crystal	space group	case	theory	remark	result
hexagonal Yb3Si5 (10-10) deposited on trigonal SrMg2Sb2 (0001)	-	-	ML-r2SCAN+rVV10	this method failed a lab check	ideal work of separation (W_sep) 1.15 J/m^2
K3Cu5Se5	No. 20	(012) face	ML-r²SCAN	-	r²SCAN ΔE_ads(H) 0.06 eV